Predictions of a model fitted to DFT (not simulated directly).

ML-r²SCAN+rVV10 predicts that a (10-12)-oriented Sr3(BO3)P surface (P63/mmc, No. 194) has an IP of 2.22 eV.
ML-DD-r²SCANH with spin-orbit coupling predicts that GaAlSb2 (P-4m2, No. 115) has a predicted band gap E_g of 0.95 eV.
ML-DFT-r2SCAN predicts that a (01-1)-oriented Cd4SnGe11As2P22 surface (P-1, No. 2) has a surface formation energy of 0.67 J m-2.
ML-DFT-r2SCAN gives Sr in Ni at 900 K a grain boundary segregation free energy of -2.15 eV.
ML-r²SCAN+rVV10 predicts that Im-3m Ra(110) on R-3m CuRhO2(01-12) (remark: this method failed a lab check) has a W_sep of 2.03 J m-2.
ML-DFT-r2SCAN predicts that Hf9Zr6Ti10Ga2N26 (Pc, No. 7) has a ΔH_f of -1.80 eV/atom.
ML-DFT-PBEsol predicts that divanadium nitride (P-31m, No. 162) has an electron-phonon resistivity at 300 K of 32.0 micro-ohm cm.
ML-r²SCAN+rVV10 with HSE06 band edges predicts that the CaS(100) (Fm-3m)/InGaSb2(100) (P-4m2) [zincblende (110)] interface has a VBO (CaS relative to InGaSb2) of -1.81 eV.